Estimates, from a fitted model

For each compound: ML-estimated lattice constant [Å]; ML-estimated Debye temperature [kelvins]; ML-estimated formation enthalpy per atom [eV/atom]; ML-estimated compression modulus [gigapascals]; ML-estimated melting point [K]
Ga0.96Pb0.04 (space group R-3m, no. 166): 7.8 242 -0.03 59 440
SrCoGe0.08Si2.92 (space group I4mm): 4.35 436 -0.43 90 1400
Ti0.45Tc0.55 (space group P42/mnm, no. 136): 6.4 411 -0.45 210 2000
LaCoPC (space group P4/nmm, no. 129): 3.96 393 -0.78 120 1700
BiTa4Se8 (space group F-43m, no. 216): 8.6 198 -0.79 75 1600
CoGe2Rh2 (space group I4/mmm, no. 139): 4.25 335 -0.44 180 1300
Y3AlB (space group Pm-3m, no. 221): 4.73 340 -0.40 69 1500
LaPt13 (space group Fm-3c, no. 226): 8.5 232 -0.20 240 2000
Ta4SnC3 (space group P63/mmc): 3.12 382 -0.61 250 2800
Sr4RbAs3O (space group I4/mcm): 8.5 227 -1.51 41 1500
YGa3 (space group Pm-3m, no. 221): 4.31 273 -0.59 73 1300
Li3InN2 (space group Ia-3): 6.4 579 -0.49 90 1300
In12N (space group Im-3, no. 204): 10.4 131 0.01 41 420
DyCu3(OH)6Br3 (space group P-3m1, no. 164): 6.9 279 -1.30 40 840
K1.56Co0.4Ti7.6O16 (space group I4/m): 10.8 534 -3.16 140 1700
Ti5Si2.75Al0.25 (space group P63/mcm, no. 193): 7.6 567 -0.76 140 2300
Nb0.76Hf0.24 (space group Im-3m, no. 229): 3.67 218 -0.08 150 2400
Au4CaP12 (space group Im-3, no. 204): 7.8 309 -0.26 80 1200
Sr3Sc2Fe2P2O5 (space group I4/mmm, no. 139): 3.89 385 -2.55 100 2000
Ti0.57Mg0.43N (space group Fm-3m, no. 225): 4.10 747 -1.57 190 2300
EuAl3Pt (space group I4mm): 4.40 284 -0.84 80 1600
YBi2IN4 (space group P4/mmm, no. 123): 4.31 222 -0.21 62 1200
GaAs0.98Sb0.02 (space group F-43m, no. 216): 5.70 342 -0.40 73 1400
Er6GaKPt12 (space group R-3, no. 148): 9.8 240 -1.03 150 2000
BaFeAsF (space group P4/nmm, no. 129): 4.13 287 -1.95 62 1500
YMn2.65Au9.534B6.356In3.46 (space group Fd-3m, no. 227): 8.9 226 -0.14 140 1200
Ca0.7Y0.26F2.3 (space group Fm-3m): 6.8 466 -4.29 80 1400
Ti0.7B2W0.3 (space group P6/mmm, no. 191): 3.23 925 -0.87 270 3200
DyGa4 (space group I4/mmm, no. 139): 4.94 276 -0.46 75 1000
LiZn0.58Ga0.42 (space group Fd-3m, no. 227): 7.5 341 -0.27 45 810
DyPd2O (space group Fm-3m, no. 225): 5.97 253 -1.67 150 1800
SrMg2V2O8 (space group I41/acd): 8.7 506 -2.88 90 1500